Output of a DFT surrogate for possibly hypothetical materials

[ML-r2SCAN+U] Sn3Ca4O10 in No. 61: lateral contraction ratio ν = 0.279
[ML-DD-r2SCANH with spin-orbit coupling] C22H38O6 in No. 1: DD-r2SCANH minimum direct gap minus fundamental gap = 0.062 eV
[ML-hybrid DFT (HSE06)] ScCu2SnTe2Se2 in No. 160: V/N = 26.2 Å3/atom
[ML-DFT (r2SCAN)] Cu5Au2 in No. 15: 700–1350 nm absorption cross section per volume of a sphere in water in the small-particle limit = 2.36 μm²/μm³
[ML-DFT (r2SCAN)] Ni7Rh2 in No. 162: −Re(ε)/Im(ε) at a wavelength of 633 nm = 0.61
[ML-DFT (r2SCAN)] LaY2V4Cd2O15 in Cmc21: effective electron mass in the c direction = 3.8 m_0
[ML-DFT (r2SCAN)] Ir2MgZrIn in No. 119: interband contribution to ε2 at 2 eV = 18.8
[ML-DFT (r2SCAN)] Ir4MnTi5 in No. 123: interband contribution to ε2 at 1 eV = 27.1